{"formula": "Pd5B2 on ZnS(110)", "xc": "ML-r2SCAN with HSE06 band edges", "remark": "this method failed a lab check", "electron barrier [eV]": 1.54}
{"formula": "VSb2 on ZnTe(001)", "xc": "ML-r2SCAN with HSE06 band edges", "remark": "this method failed a lab check", "electron barrier [eV]": 1.43}
{"formula": "Zr/AlGaN2(0001)", "xc": "ML-r2SCAN with HSE06 band edges", "remark": "this method failed a lab check", "electron barrier [eV]": 1.39}
{"formula": "YPt3 on O-terminated diamond(001)", "xc": "ML-r2SCAN with HSE06 band edges", "remark": "this method failed a lab check", "electron barrier [eV]": 3.81}
{"formula": "ScNiGa2 on Si(110), with segregated Zr", "xc": "ML-r2SCAN with HSE06 band edges", "remark": "this method failed a lab check", "electron barrier [eV]": 0.33}
{"formula": "PdSn/AlN(0001)", "xc": "ML-r2SCAN with HSE06 band edges", "remark": "this method failed a lab check", "electron barrier [eV]": 2.56}
{"formula": "HfGa2 on CdZnTe2(110)", "xc": "ML-r2SCAN with HSE06 band edges", "remark": "this method failed a lab check", "electron barrier [eV]": 0.55}
{"formula": "NbH2/N-terminated diamond(111)", "xc": "ML-r2SCAN with HSE06 band edges", "remark": "this method failed a lab check", "electron barrier [eV]": 1.15}
{"formula": "Au2Ga on CdTe(110)", "xc": "ML-r2SCAN with HSE06 band edges", "remark": "this method failed a lab check", "electron barrier [eV]": 0.32}
{"formula": "VZn3/AlGaSb2(110)", "xc": "ML-r2SCAN with HSE06 band edges", "remark": "this method failed a lab check", "electron barrier [eV]": 0.52}
{"formula": "NbNi3/6H-SiC(000-1)", "xc": "ML-r2SCAN with HSE06 band edges", "remark": "this method failed a lab check", "electron barrier [eV]": 1.15}
{"formula": "ZrGa2/β-Ga2O3(001)", "xc": "ML-r2SCAN with HSE06 band edges", "remark": "this method failed a lab check", "electron barrier [eV]": 0.01}
{"formula": "AuIn2/3C-SiC(110)", "xc": "ML-r2SCAN with HSE06 band edges", "remark": "this method failed a lab check", "electron barrier [eV]": 0.67}
{"formula": "Pd2B/AlN(0001)", "xc": "ML-r2SCAN with HSE06 band edges", "remark": "this method failed a lab check", "electron barrier [eV]": 2.90}
{"formula": "TiZn3/c-BN(001)", "xc": "ML-r2SCAN with HSE06 band edges", "remark": "this method failed a lab check", "electron barrier [eV]": 3.13}
{"formula": "Zr3In on CdZnTe2(001)", "xc": "ML-r2SCAN with HSE06 band edges", "remark": "this method failed a lab check", "electron barrier [eV]": 0.63}
{"formula": "YIn3/H-terminated diamond(100)", "xc": "ML-r2SCAN with HSE06 band edges", "remark": "this method failed a lab check", "electron barrier [eV]": 4.58}
{"formula": "MoN/β-Ga2O3(100)", "xc": "ML-r2SCAN with HSE06 band edges", "remark": "this method failed a lab check", "electron barrier [eV]": 0.48}
{"formula": "CrB/ZnO(000-1)", "xc": "ML-r2SCAN with HSE06 band edges", "remark": "this method failed a lab check", "electron barrier [eV]": -0.30}
{"formula": "TiB2/Si(110)", "xc": "ML-r2SCAN with HSE06 band edges", "remark": "this method failed a lab check", "electron barrier [eV]": 0.46}
{"formula": "BaGe6/AlGaAs2(110)", "xc": "ML-r2SCAN with HSE06 band edges", "remark": "this method failed a lab check", "electron barrier [eV]": 1.00}
{"formula": "YTe/AlGaN2(0001)", "xc": "ML-r2SCAN with HSE06 band edges", "remark": "this method failed a lab check", "electron barrier [eV]": 0.86}
{"formula": "RhPb2 on β-Ga2O3(-201)", "xc": "ML-r2SCAN with HSE06 band edges", "remark": "this method failed a lab check", "electron barrier [eV]": 0.62}
{"formula": "LaPb3/ZnO(10-10)", "xc": "ML-r2SCAN with HSE06 band edges", "remark": "this method failed a lab check", "electron barrier [eV]": -0.27}
{"formula": "WRh3/AlSb(001)", "xc": "ML-r2SCAN with HSE06 band edges", "remark": "this method failed a lab check", "electron barrier [eV]": 1.10}
{"formula": "VNi3/AlP(001)", "xc": "ML-r2SCAN with HSE06 band edges", "remark": "this method failed a lab check", "electron barrier [eV]": 0.77}
{"formula": "TaB/SiGe(100)", "xc": "ML-r2SCAN with HSE06 band edges", "remark": "this method failed a lab check", "electron barrier [eV]": 0.68}
{"formula": "ScIn3/6H-SiC(000-1)", "xc": "ML-r2SCAN with HSE06 band edges", "remark": "this method failed a lab check", "electron barrier [eV]": 1.46}
{"formula": "Y5Ge3/diamond(110)", "xc": "ML-r2SCAN with HSE06 band edges", "remark": "this method failed a lab check", "electron barrier [eV]": 4.12}
{"formula": "ZrC on GaN(10-10)", "xc": "ML-r2SCAN with HSE06 band edges", "remark": "this method failed a lab check", "electron barrier [eV]": 0.79}
{"formula": "Zr2Si/AlGaN2(000-1)", "xc": "ML-r2SCAN with HSE06 band edges", "remark": "this method failed a lab check", "electron barrier [eV]": 1.62}
{"formula": "ScAl3/AlN(0001)", "xc": "ML-r2SCAN with HSE06 band edges", "remark": "this method failed a lab check", "electron barrier [eV]": 2.44}